Please note that all values here are machine-learned estimates of the indicated method's results, not actual calculations or measurements. Some random noise has been added.

Using surrogate r2SCAN, we find that the film-substrate work of separation (including relaxation, with the impurity remaining on the surface where it is more stable) for Pb(111) in contact with AlPO4(10-12) (berlinite structure) across an interface containing 11.1 atoms/nm² of O (remark: not checked against measurements) is about 0.2 J/m2.
Turning to an interface between amorphous HfO2 and Si3Ge(001) containing an interstitial S atom (remark: an idealized interface; a learned potential made the glass), the surrogate r2SCAN dopant segregation energy (positive if the dopant prefers the semiconductor interior to every interface site) amounts to about -1.26 eV.
Within surrogate HSE06, the association energy (energy released on pairing, with all species neutral) for Cr substituting for Al as a nearest neighbour of As substituting for O in Al2O3 (C2/m) comes to 1.38 eV.
When germanium containing the Mn-on-Ge substitution and Mo substituting for Ge as nearest neighbours is treated with surrogate HSE06, the pair dissociation energy (energy needed to split the neutral pair into isolated neutral defects) is 1.9 eV.
Next is the Na_Ge substitutional defect next to Pd at an interstitial site in germanium (remark: all defects neutral), where surrogate HSE06 puts the pairwise binding energy at about 2.1 eV.
Density functional theory with surrogate r2SCAN+rVV10 puts the relaxed adhesion energy (work per area to split the interface, minimized over which surface keeps the impurity) for In(101) in contact with tetragonal zirconia-type HfO2(101) across an interface containing Ti impurities at 1.2e15 cm⁻² (remark: this method failed a lab check: a work of adhesion's change between two substrates) at 2.5 J/m2.
As for the B_i defect attached to a vacancy with one C on neighbouring lattice sites in Si, the sequential binding energy (energy with which the preformed neutral cluster holds one further neutral interstitial) with surrogate HSE06 comes out at 6.57 eV.
With the surrogate HSE06 functional, the pair binding energy (energy of the isolated neutral defects minus that of the neutral pair) for an empty La lattice site as a nearest neighbour of Mg occupying one Al site in rhombohedral LaAlO3 works out to about -1.0 eV.
This section concerns the Ti(0001)/NbO(110) (niobium monoxide structure) boundary decorated with S at 8.0 atoms per nm² (remark: this method has passed no lab check, and failed one on pairs that react), whose work of separation (relaxed separated slabs minus the joined interface, per unit area, with the impurity on its preferred side) in surrogate r2SCAN+rVV10 is 2.5 J/m2.
[surrogate HSE06] The pairwise binding energy for the S_i defect adjacent to one S atom in an interstitial position in fluorite CaF2 (remark: all defects neutral) is 3.1 eV.
With the surrogate HSE06 functional, the pair stabilization energy (energy saved by combining two neutral defects into a neutral complex) for monolayer MoSe2 in which a vacancy on the Mo sublattice has captured a single Fe adatom works out to 4.8 eV.
System: W(110) deposited over S at an areal density of 11.6 nm^-2 on δ-MoN-type MoN(10-11) (remark: not checked against measurements); functional: surrogate r2SCAN; relaxed separation work (lower of the values for leaving the impurity on the film or on the substrate): 0.9 J/m².
The value we adopt for the surrogate r2SCAN relaxed separation energy per unit area of a layer of Ag(111) on a substrate of W5Si3-type Mo5Si3(101) with 3.8 atoms of O per square nanometre sandwiched between them (remark: not checked against measurements) is 1.3 J/m².
Going by surrogate r2SCAN+rVV10, the relaxed work of separation for the In(101)/CrB-type VB(111) stack with 0.78 ML of B between the layers (remark: this method has passed no lab check, and failed one on pairs that react) should be about 1.9 J/m2.
The entry for O-ended PtCoO2(0001) (delafossite structure) covered first with Cl at 0.14 monolayer coverage and then with Pt(111) (remark: not checked against measurements) records the surrogate r2SCAN relaxed work of separation (cost per unit area of detaching the film, with the impurity on the more favourable face) as 0.69 J/m2.
The table lists the surrogate r2SCAN relaxed work of separation (impurity left on the energetically preferred surface) for the Co(0001)-on-Ta-ended TaN(10-11) (tungsten carbide structure) interface carrying 6.4 atoms of O per square nanometre (remark: not checked against measurements) as 1.5 J/m2.
At the surrogate r2SCAN level, the relaxed work of adhesion for AgMg(110) in contact with orthorhombic perovskite-type LaScO3(100) across an interface containing 2/3 ML of H (remark: not checked against measurements) is about 1.1 J/m2.
This section concerns the Pt interstitial at the boundary between SiGe(001) and a film of amorphous Nb0.9Ti0.1O2.45 (remark: an idealized interface; a learned potential made the glass), whose bulk-to-interface transfer energy (dopant energy at the best interface site minus that in the semiconductor) in surrogate r2SCAN is about -1.4 eV.
